Learned estimates of DFT results for known or invented materials:

MnZnGeO5 (Pnnm, orthorhombic) by ML-r2SCAN+U => energy advantage of parallel spin alignment over the best alternative arrangement -7 meV per magnetic atom
amorphous Ag74Mg26 oxide by ML-r2SCAN with HSE06's shift (remark: a learned potential made the glass; this method failed a lab check) => n (λ = 633 nm) 2.249
zirconium scandium iron phosphide ZrSc12Fe6P13 (Pm, monoclinic) by ML-r²SCAN => visible transmittance T_vis at a film thickness of 10 nm 29.7 %
Ca2RhSbO6 (P21/c, monoclinic) by ML-HSE06 => estimated spin-orbit-corrected direct band-gap energy 2.58 eV
cesium barium cadmium chloride Cs3BaCd2Cl9 (P-3m1, trigonal) by ML-r2SCAN+rVV10 shifted to the HSE06 gap => optical anisotropy Δn in the long-wavelength limit 0.0021
intermetallic RuRh5Pt6 (Immm, orthorhombic) by ML-r²SCAN => elastic anisotropy (universal index) 0.270
SrTbO(BO3) (Pnma, orthorhombic) by ML-r²SCAN => Fröhlich α (holes) 6.2
intermetallic Ac3HfZn2 (P4/mmm, tetragonal) by ML-r²SCAN => ρλ 17.9 ×10⁻¹⁶ Ω m²
barium titanium niobium oxide Ba3Ti4Nb4O21 (C2/c, monoclinic) by ML-r²SCAN => r2SCAN band gap without spin-orbit coupling 2.57 eV
strontium palladium selenide Sr6PdSe5 (C2/m, monoclinic) by ML-r2SCAN+rVV10 and r2SCAN => I_IR of the strongest band 484 km/mol
Li3As(0001)/BaMg2P2(0001) by ML-r2SCAN+rVV10 => interfacial dipole -0.65 eV
intermetallic Sr2MgAl (P4/mmm, tetragonal) by ML-r²SCAN => interband ε_2 at 1.5 eV 12.9
C9H19TbN2 (Pmmn) by ML-r2SCAN+rVV10 => DOS effective mass m*_DOS (holes) 4.5 m_e
AgAlC4O8 (Cmcm, orthorhombic) by ML-r2SCAN + SOC => spin splitting of the conduction band 0.0 meV
magnesium cadmium selenide MgCd4Se5 (I-4, tetragonal), Se_i, Δμ at the growth limit of lowest defect ΔH_f by ML-r2SCAN+rVV10 with HSE06 band edges (remark: further charges may be stable) => E_f(q = +1, E_F = E_VBM) 1.24 eV
SrMoO2H (P4/mmm, tetragonal) by ML-r²SCAN => stiffness coefficient c12 68 GPa
intermetallic Pd8AlSn2 (Immm, orthorhombic) by ML-r²SCAN => CIE L* 81.8
neodymium nickel oxide Nd2NiO4 (I4/mmm, tetragonal) by ML-PBEsol+U => ionic dielectric constant ε_ion 35.6
NaGeTeO6 (C2/c, monoclinic) by ML-HSE06 => below-bandgap Fresnel reflectance 0.079
CaZr2O5 (C2/c) by ML-r2SCAN shifted to the HSE06 gap => n (E ∥ c, λ = 589 nm) 1.99
Rb3Cd2SnF9 (P-3m1) by ML-r2SCAN shifted to the HSE06 gap => birefringence value (Δn) at λ = 589 nm 0.0044
BaSr6Fe2SiGe (P4/nmm, tetragonal) by ML-r²SCAN => volume-specific absorption cross-section σ_abs/V of a small sphere in H₂O (400–700 nm) 25.5 μm²/μm³
K2Hf9Sc3MnN15 (P-31m, trigonal) by ML-r²SCAN => optical dielectric constant (imaginary part, 633 nm) 4.2
Sr2FeIrPtRh2 (P4/mmm) by ML-r²SCAN => interband ε_2 at 1 eV 34.0